Machine-learning estimates for possibly hypothetical materials (not simulated directly)

With ML-DFT (r2SCAN), we obtain for orthorhombic Al4 Ba1 Pd4 (Pbcm) an incompressibility of 95 GPa. With ML-DFT (r2SCAN), we obtain for orthorhombic La1 O1 Rh1 S2 (Pca2_1) an incompressibility of 113 GPa. Calculations on tetragonal Ca1 Pt3 Si1 (I4mm) with ML-DFT (r2SCAN) yield an incompressibility of 152 GPa. With ML-DFT (r2SCAN), we obtain for In2GaSi3N7 (Pna21) an incompressibility of 196 GPa.